According to ML-r²SCAN, CuZn3InS5 (Cm, no. 8) has a hole mass of 1.01 m_e.
At the ML-r²SCAN level, Ta in Ti at 700 K shows a free energy of segregation to grain boundaries of -0.21 eV.
According to ML-r2SCAN with hybrid band edges, the TiO2/single-layer WS2 interface (remark: a learned potential made the glass; this method failed a lab check) has an electron barrier of -0.03 eV.
According to ML-r2SCAN with HSE06 band edges, Pt on O's site in SrZn3(CO3)4 (R32) (remark: further charges may be stable) has a transition level above valence band (+1/0) of 2.07 eV.